# ML estimates for known or invented materials

When Mo4Al4Nb3AsO28 in P-1, triclinic is calculated with ML-DFT-r2SCAN, the bulk modulus is 85 GPa.

When the junction between β-AlIn0.5Ga0.5O3 and β-AlIn0.25Ga0.75O3 on β-Ga2O3(−201) is calculated with an ML model of a dielectric-dependent hybrid+SOC (remark: this method failed a lab check), the valence band step from β-AlIn0.25Ga0.75O3 to β-AlIn0.5Ga0.5O3 is 0.30 eV.

When BeAl4P4Se in Imm2 is calculated with ML-DFT-HSE06, the predicted E_g is 2.31 eV.

We ran ML-DFT-r2SCAN on WIr on GaAs(110) and found that its interface energy E_int is 1.31 J/m2.